Machine-learning estimates, not calculations

| Formula | Method | Remark | Work of separation [J/m²] |
|---|---|---|---|
| Pnma Ru2Si(100) on Fm-3m Ir(100) | ML-estimated r2SCAN+rVV10 | - | 5.7 |
| CuAu(101) coating on TaC(110) | ML-estimated r2SCAN+rVV10 | this method has passed no lab check, and failed one on pairs that react | 3.5 |
| Ta2B(001)/LaPt2(110) | ML-estimated r2SCAN+rVV10 | - | 3.8 |
| AlInAs2(100) [zincblende (110)]/monoclinic HfO2(111) | ML-estimated r2SCAN+rVV10 | - | 1.3 |
| Hf(10-11)/ZnSnP2(100) | ML-estimated r2SCAN+rVV10 | this method failed a lab check: work of separation | 2.9 |
| Pnma Ru2Si(100) on P-6m2 MoC(11-20) | ML-estimated r2SCAN+rVV10 | - | 4.9 |
| CuZn(110) coating on tetragonal zirconia-type HfO2(001) | ML-estimated r2SCAN+rVV10 | this method failed a lab check: a work of adhesion's change between two substrates | 0.9 |
| YPt2(110)/LaGa2(0001) | ML-estimated r2SCAN+rVV10 | - | 3 |